tetragonal LuNbO$_4$ in #109 was studied in ML-HSE06, where its electronic dielectric constant equals 4.6.